Estimated by a model fitted to DFT

We ran estimated r²SCAN+rVV10 on tetragonal FePt(101)/hexagonal MoTe<sub>2</sub>(0001) (remark: this method failed a lab check: work of separation) and found that its separation work is 1.1 J/m2.

When the Ir(001)/Ta-terminated ε-TaN-structured TaN(0001) interface is calculated with estimated r²SCAN+rVV10 (remark: this method has passed no lab check, and failed one on pairs that react), the ideal work of separation (W<sub>sep</sub>) is 7.17 J/m2.

We ran estimated r²SCAN+rVV10 on orthorhombic KCuO<sub>2</sub>(110)/loellingite FeAs<sub>2</sub>(001) and found that its separation work is 1.05 J/m2.

We ran estimated r²SCAN+rVV10 on SiO<sub>2</sub>(110) [I-42d]/rhombohedral Sb<sub>2</sub>TeSe<sub>2</sub>(0001) and found that its separation work is 0.48 J/m2.

When R-3m RbHoS2(0001) on R-3 CrGeTe3(0001) is calculated with estimated r²SCAN+rVV10, the separation work is 0.24 J/m2.